Approximate values from a learned model for possibly hypothetical materials (not calculations):

We ran ML-HSE06 + spin-orbit coupling on the In0.625Al0.1875Ga0.1875P/GaP0.3125As0.6875 interface, (110) orientation, at the in-plane lattice constant of Sn (remark: this method failed a lab check) and found that its CBO (second layer − the first layer) is -0.3 eV. We ran ML-HSE06 + spin-orbit coupling on the In0.3125Al0.5Ga0.1875As/Al0.9375Ga0.0625As0.125Sb0.875 interface, (001) orientation, at the in-plane lattice constant of InP0.875Sb0.125 (remark: this method failed a lab check) and found that its CBO (second layer − the first layer) is 0.5 eV. When In0.75Ga0.25As0.4375P0.5625/In0.6875Al0.3125As on GaP0.25Sb0.75(110) is calculated with ML-HSE06 + spin-orbit coupling (remark: this method failed a lab check), the CBO (second layer − the first layer) is 0.2 eV. When ZnS0.625Se0.375/GaAs0.9375P0.0625 on GaAs(001) is calculated with ML-HSE06 + spin-orbit coupling (remark: this method failed a lab check), the CBO (second layer − the first layer) is -0.1 eV. When In0.0625Al0.9375Sb/In0.25Al0.75As on InAs(110) is calculated with ML-HSE06 + spin-orbit coupling (remark: this method failed a lab check), the CBO (second layer − the first layer) is -0.6 eV. When the GaP0.75As0.25/In0.1875Al0.3125Ga0.5As interface, (001) orientation, at the in-plane lattice constant of GaAs is calculated with ML-HSE06 + spin-orbit coupling (remark: this method failed a lab check), the CBO (second layer − the first layer) is 0.0 eV. We ran ML-HSE06 + spin-orbit coupling on Al0.625In0.375Sb/AlAs0.6875P0.3125 on GaAs0.25P0.75(001) (remark: this method failed a lab check) and found that its CBO (second layer − the first layer) is 0.2 eV. We ran ML-HSE06 + spin-orbit coupling on the ZnS0.1875Se0.75Te0.0625/Hg0.125Zn0.6875Cd0.0625Mg0.125S0.9375Se0.0625 interface, (001) orientation, at the in-plane lattice constant of ZnTe (remark: this method failed a lab check) and found that its CBO (second layer − the first layer) is -0.2 eV. We ran ML-HSE06 + spin-orbit coupling on In0.5Al0.125Ga0.375As/In0.8125Al0.1875P on In0.125Ga0.875P(001) (remark: this method failed a lab check) and found that its CBO (second layer − the first layer) is 0.2 eV. When the InAs/In0.5Al0.5As0.75Sb0.25 interface, (001) orientation, at the in-plane lattice constant of InP is calculated with ML-HSE06 + spin-orbit coupling (remark: this method failed a lab check), the CBO (second layer − the first layer) is 0.8 eV. We ran ML-HSE06 + spin-orbit coupling on the In0.375Ga0.625As0.375Sb0.625/AlSb interface, (001) orientation, at the in-plane lattice constant of InP0.375Sb0.625 (remark: this method failed a lab check) and found that its CBO (second layer − the first layer) is 1.0 eV. When the Al0.125In0.875As/Al0.75In0.25Sb interface, (001) orientation, at the in-plane lattice constant of GaSb is calculated with ML-HSE06 + spin-orbit coupling (remark: this method failed a lab check), the CBO (second layer − the first layer) is 1.2 eV. When the Zn0.8125Hg0.1875Se/Cd0.5625Mg0.4375S0.25Se0.75 interface, (001) orientation, at the in-plane lattice constant of InP is calculated with ML-HSE06 + spin-orbit coupling (remark: this method failed a lab check), the CBO (second layer − the first layer) is 0.2 eV. When the Al0.3125Ga0.6875As0.875P0.125/Al0.875In0.125As interface, (110) orientation, at the in-plane lattice constant of GaAs0.0625P0.9375 is calculated with ML-HSE06 + spin-orbit coupling (remark: this method failed a lab check), the CBO (second layer − the first layer) is -0.4 eV. We ran ML-HSE06 + spin-orbit coupling on the Hg0.375Cd0.5Mg0.125S0.1875Se0.25Te0.5625/Cd0.75Mg0.25Se0.9375Te0.0625 interface, (001) orientation, at the in-plane lattice constant of GaAs0.0625Sb0.9375 (remark: this method failed a lab check) and found that its CBO (second layer − the first layer) is 0.3 eV. We ran ML-HSE06 + spin-orbit coupling on the Ga0.4375In0.5625As/InP interface, (110) orientation, at the in-plane lattice constant of InAs (remark: this method failed a lab check) and found that its CBO (second layer − the first layer) is 0.4 eV. When the Ge/Mg0.9375Hg0.0625S interface, (001) orientation, at the in-plane lattice constant of GaAs is calculated with ML-HSE06 + spin-orbit coupling (remark: this method failed a lab check), the CBO (second layer − the first layer) is 0.2 eV. When the InAs/In0.625Al0.375As0.75P0.25 interface, (110) orientation, at the in-plane lattice constant of MgS0.3125Te0.6875 is calculated with ML-HSE06 + spin-orbit coupling (remark: this method failed a lab check), the CBO (second layer − the first layer) is 0.4 eV. When In0.4375Ga0.5625As0.6875P0.3125/In0.25Al0.75As on InP(001) is calculated with ML-HSE06 + spin-orbit coupling (remark: this method failed a lab check), the CBO (second layer − the first layer) is 0.6 eV. We ran ML-HSE06 + spin-orbit coupling on the In0.4375Al0.3125Ga0.25P/GaSb0.25As0.75 interface, (001) orientation, at the in-plane lattice constant of GaAs (remark: this method failed a lab check) and found that its CBO (second layer − the first layer) is -0.2 eV. When the Cd0.5625Zn0.4375Se/Zn0.5Mg0.5Se0.5Te0.5 interface, (110) orientation, at the in-plane lattice constant of InP is calculated with ML-HSE06 + spin-orbit coupling (remark: this method failed a lab check), the CBO (second layer − the first layer) is 1.0 eV. When the Mg0.6875Hg0.3125Te/MgSe interface, (001) orientation, at the in-plane lattice constant of MgTe is calculated with ML-HSE06 + spin-orbit coupling (remark: this method failed a lab check), the CBO (second layer − the first layer) is 0.4 eV. When the AlAs/AlSb0.0625P0.9375 interface, (001) orientation, at the in-plane lattice constant of AlAs0.4375P0.5625 is calculated with ML-HSE06 + spin-orbit coupling (remark: this method failed a lab check), the CBO (second layer − the first layer) is -0.2 eV. We ran ML-HSE06 + spin-orbit coupling on the Al0.1875In0.8125As/Hg0.125Cd0.875S0.125Te0.875 interface, (001) orientation, at the in-plane lattice constant of GaSb (remark: this method failed a lab check) and found that its CBO (second layer − the first layer) is 0.5 eV. When ZnS0.0625Se0.875Te0.0625/In0.1875Al0.8125As on GaAs(001) is calculated with ML-HSE06 + spin-orbit coupling (remark: this method failed a lab check), the CBO (second layer − the first layer) is 0.2 eV. When AlN/Mg0.3125Zn0.6875O on GaN(0001) is calculated with ML-HSE06 + spin-orbit coupling (remark: this method failed a lab check), the CBO (second layer − the first layer) is -1.3 eV. When the Hg0.1875Zn0.8125S0.25Se0.75/Si interface, (110) orientation, at the in-plane lattice constant of Ge is calculated with ML-HSE06 + spin-orbit coupling (remark: this method failed a lab check), the CBO (second layer − the first layer) is 0.0 eV. When the Si/Zn0.4375Cd0.1875Mg0.375S interface, (001) orientation, at the in-plane lattice constant of Si0.25Ge0.75 is calculated with ML-HSE06 + spin-orbit coupling (remark: this method failed a lab check), the CBO (second layer − the first layer) is 0.5 eV. When In0.4375Ga0.5625As/In0.3125Al0.6875As on In0.375Ga0.625As(001) is calculated with ML-HSE06 + spin-orbit coupling (remark: this method failed a lab check), the CBO (second layer − the first layer) is 0.8 eV. When the Zn0.125Cd0.125Mg0.75S0.75Se0.25/In0.4375Al0.1875Ga0.375As interface, (001) orientation, at the in-plane lattice constant of InP is calculated with ML-HSE06 + spin-orbit coupling (remark: this method failed a lab check), the CBO (second layer − the first layer) is -0.6 eV. We ran ML-HSE06 + spin-orbit coupling on the AlSb/GaSb0.6875As0.3125 interface, (001) orientation, at the in-plane lattice constant of InP (remark: this method failed a lab check) and found that its CBO (second layer − the first layer) is -0.2 eV. We ran ML-HSE06 + spin-orbit coupling on the Al0.0625Ga0.9375As0.4375Sb0.5625/Ga0.75Al0.25Sb interface, (001) orientation, at the in-plane lattice constant of AlP (remark: this method failed a lab check) and found that its CBO (second layer − the first layer) is -0.2 eV.